Estimates, from a fitted model

For each compound: ML-estimated enthalpy of formation ΔH_f [eV atom⁻¹]; ML-estimated melting point T_m [K]
BiTi = -0.38, 1400
EuBiO$_3$ = -2.4, 1700
CsAuF$_4$ = -1.9, 640
Si$_3$As$_2$Pd$_3$S$_{12}$ = -0.54, 950
LaGa = -0.66, 1400
VNO = -1.5, 1400
Sn$_2$Au$_7$ = -0.08, 850
DyCuCl$_5$ = -1.8, 780
TeB$_4$ = -0.11, 2000
CoH2SeO5 = -1.0, 780
Mn$_2$Zn$_9$Te$_3$O$_{20}$ = -1.7, 1500
BMn3 = -0.26, 1600
Pt2Pd = -0.01, 1900
AlW = -0.12, 2200
LuClSe = -2.3, 1600
Eu$_{0.95}$Sm$_{0.05}$BrO = -2.9, 1500